La2Ti2O7 [Fd-3m], neutral La vacancy, lanthanum-rich environment | ML-r²SCAN | formation enthalpy 12.65 eV
PtPd5Sb2 [P1] | ML-r²SCAN | heat of formation -0.34 eV atom⁻¹
glassy Sn0.83Al0.09In0.08O1.915 | ML-r2SCAN+rVV10 (remark: a learned potential made the glass) | dens. 6.40 g/cm^3
Y2Pt8In [Amm2] | ML-r²SCAN | electron-phonon resistivity at 300 K 34.8 micro-ohm cm
Ba2NiZn [P6_3/mmc] | ML-GGA-PBEsol | compression modulus 17.7 GPa
glassy Al0.52Zr0.24B0.15Ca0.09O1.575 | ML-r2SCAN with HSE06's shift (remark: a learned potential made the glass; this method failed a lab check) | predicted Tauc gap energy E_T 5.59 eV
Sc6Ga2C [P4/mmm] | ML-r²SCAN | shear modulus 64 GPa
InNb3O8 [P-1] | ML-r²SCAN | heat of formation -2.64 eV atom⁻¹
ZrYC2 [P4/mmm], pair of Y_Zr and Zr_Y antisite defects, charge: 0 | ML-r²SCAN | antisite pair formation energy (nearby sites) -0.11 eV
Be2Ge2As3P [C2], As vacancy | ML-r2SCAN+rVV10 with HSE06 band edges (remark: further charges may be stable) | (0/1−) thermodynamic transition level above the valence band edge 0.73 eV
La5Cu2Zn [I4/mcm] | ML-HSE | predicted E_gap 0.00 eV
Ti3Te2 (0001) surface [P-3m1] | ML-r2SCAN+rVV10 | work function Φ 4.59 eV
Pd5InTe (001) surface [P4/mmm] | ML-r²SCAN | work function Φ 4.98 eV
cubic PtP2(110)/cubic PbTe(110) interface, lattice match 2 | ML-r2SCAN+rVV10 with HSE06 band edges | valence band step from PbTe to PtP2 -0.23 eV
Cu2BeSnS4 [I-42m] | ML-r²SCAN | electronic dielectric constant 8.9
interface between Pd2B and InAs(110) | ML-r2SCAN with HSE06 band edges (remark: this method failed a lab check) | φ_Bn -0.42 eV
Fe [I-43m], Ca at infinite dilution | ML-r²SCAN | solution energy relative to the elemental solute 3.06 eV
La2MgRh3Ga4 [P-4m2] | ML-r²SCAN | compression modulus 102 GPa
Sr3WN4 [Pmn2_1], vanadium on the W site | ML-DD-RSH-CAM (remark: further charges may be stable) | (0/1−) thermodynamic transition level above the valence band edge 1.65 eV
SrYIn2Sn [I4mm] | ML-HSE | predicted E_gap 0.00 eV
V11Ge8 (100) surface [Pnma] | ML-RPBE | adsorption energy of atomic hydrogen at the GGA-RPBE level -0.74 eV
In0.4375Al0.5625P0.625Sb0.375–ZnSeTe (Te fraction 0.1875) heterointerface on a (001) Zn0.5Cd0.5Se substrate | ML-HSE06+SOC (remark: this method failed a lab check) | valence band step from ZnSe0.8125Te0.1875 to In0.4375Al0.5625P0.625Sb0.375 0.63 eV
glassy Zn0.53Si0.21Sn0.17In0.09O1.425 | ML-r2SCAN+rVV10 (remark: a learned potential made the glass) | formation energy relative to the pure elements -1.98 eV atom⁻¹
Al4FeC4 [Amm2] | ML-r²SCAN | predicted E_gap 0.00 eV